Machine-learning estimates, not calculations

formula & symmetry & case & theory & migration barrier [eV] \\
\hline
BeO & P63mc & Pd migration by the interstitial mechanism, wurtzite, charge 0 & ML-predicted r2SCAN & 0.62 \\